| compound | symmetry | system | functional | remark | charge-state transition level (1+/0) referenced to the VBM [eV] |
|---|---|---|---|---|---|
| AgVO₃·H₂O | Pnma, No. 62 | nitrogen-for-oxygen substitution | ML-HSE06 | further charges may be stable | 0.7 |
| W₂SeS₃ | Pm, No. 6 | fluorine-for-selenium substitution | ML-HSE06 | further charges may be stable | 0.8 |
| NaBeP | P6₃/mmc, No. 194 | phosphorus antisite on the sodium site | ML-DD-RSH-CAM | further charges may be stable | 0.8 |
| SrSe | Fm-3m | N on Se's site | ML-r2SCAN+rVV10 with HSE06 band edges | further charges may be stable | 0.6 |
| yttrium disilicate (Y₂Si₂O₇) | P2₁/c, No. 14 | native silicon interstitial | ML-r2SCAN with HSE06 band edges | further charges may be stable | 4.4 |
| AlGa₃P₄ | P4̄3m, No. 215 | phosphorus antisite on the gallium site | ML-r2SCAN with HSE06 band edges | further charges may be stable | 1.4 |
| CrGe₂ | P6₂22, No. 180 | hydrogen in an interstitial position | ML-HSE06 | further charges may be stable | 0.7 |
| Cs3NaOs2O8 | P-3m1 | Cs vacancy | ML-r2SCAN with HSE06 band edges | further charges may be stable | 0.4 |